# Machine-learning estimates for materials that may not exist (not calculations)

| Crystal | Space group | System | Method | Remark | Result |
|---|---|---|---|---|---|
| Zr impurity in Rh at T = 550 K | - | - | ML-r²SCAN | - | grain-boundary segregation free energy ΔG_seg -0.57 eV |
| triclinic C32H22O2 | P-1 | - | ML-r²SCAN | - | mh* 6.4 m_e |
| film of Er5Si3 on Si(110), with Ba segregated at the interface | - | - | ML-r2SCAN with HSE06 band edges | this method failed a lab check; 4f levels left out | Schottky barrier height for electrons 0.41 eV |
| orthorhombic TlNb13O33 | Pmmm | temperature: 300 | ML-r²SCAN | - | isotopically pure average lattice thermal conductivity at room temperature (r2SCAN, BTE) 2.60 W m⁻¹ K⁻¹ |